# Surrogate-model predictions for known or invented materials

Crystal	Symmetry	Theory	Remark	Result
YAlO3(001) covered by In(101)	-	ML-r2SCAN+rVV10	this method failed a lab check	work of separation 0.7 J/m²
(001) orthorhombic YNi35Zn22Ge6 surface	Cmmm	ML-RPBE	-	adsorption energy of O by RPBE -0.3 eV
a-Al–Sb–Te (33 at.% Al, 18 at.% Sb and 49 at.% Te)	-	ML-r2SCAN+rVV10	a learned potential made the glass	formation energy -0.3 eV/atom
rhombohedral Mg2SrZn3F12	R-3m	ML-DFT-r2SCAN	-	hole mass 5 m_e